Predictions of a model fitted to DFT for known or invented materials (not simulated directly).

- Li4Sc3 (P4/mmm): ML-vdW-DF3-opt2 crystal density 1.86 g/cc
- InSb3Se6 (R-3m): ML-rev-vdW-DF2 crystal density 5.87 g/cc
- ordered Zn0.25Hg0.75Si0.25Ge0.75O3 (R-3c): ML-r2SCAN+rVV10 crystal density 8.43 g/cc
- AsMgPd (Fm-3m): ML-DFT (r2SCAN) crystal density 6.43 g/cc